1. triclinic BaBeZn10Te6Se6 in P-1: ML-r2SCAN meta-GGA K_0 48.7 GPa
2. monoclinic Tl4CrFe2Br6F7 in Cc: ML-HSE06 hybrid DFT predicted E_gap 1.99 eV
3. trigonal strontium gallium oxide SrGa12O19 (10-12) surface in P3m1, from the bulk band edges: ML-r2SCAN meta-GGA ionisation energy 6.89 eV
4. scandium trialuminide (111) coating on TaN-terminated ditantalum nitride (11−21): ML-r2SCAN+rVV10 (remark: this method failed a lab check) interface separation energy 3.08 J m-2